Estimates, from a fitted model

In contrast, AlRbGeSe4 has an ML-estimated bandgap of 2.25 eV.